Neural-network predictions:

- 1L-PdSe₂ contacted by Mg(101̄0): ML-r2SCAN+rVV10 ideal work of separation (unrelaxed) 2.61 J m-2